# Approximate values from a learned model for materials that may not exist

NH₄CdAsO₄·H₂O (Pnma) by ML-r2SCAN+rVV10 -> m_e* 0.46 m_0
GeMo₇O₄₈Y₁₆Zn₈ (R32) by ML-r2SCAN+U -> m_e* 8.8 m_0
Cr₂O₇Zn (P2₁) by ML-r²SCAN -> m_e* 8.3 m_0
MgH28C16 (Pbcn) by ML-r2SCAN+rVV10 -> m_e* 2.01 m_0
CrO₈S₂Tl (C2/m) by ML-r2SCAN+U -> m_e* 7.0 m_0
FeLa₃MnSe₇ (P1̄) by ML-r²SCAN -> m_e* 10.2 m_0
CsAsOS (Pm) by ML-r²SCAN -> m_e* 0.85 m_0
BaAg2GeSeS3 (P1) by ML-r²SCAN -> m_e* 0.30 m_0